Machine-learning estimates, not calculations

At the ML-predicted HSE06 level, the Ni_i defect next to a single Te atom replacing P in zinc-blende InP (remark: shallow levels aren't counted) shows a thermodynamic charge transition level (+2/+1) from the valence band of 0.01 eV.

At the ML-predicted HSE06 level, a complex of substitutional Mg on the Si sublattice and Ti at a C site in 4H-SiC shows a complex binding energy, Mg_Si(-2) + Ti_C(0) → Mg_Si–Ti_C(-2) of 0.21 eV.